Surrogate-model predictions

When diffusing Bi interstitials in the +5 charge state in HfO2 in P21/c (monoclinic) is calculated with estimated r2SCAN, the migration barrier is 2.4 eV.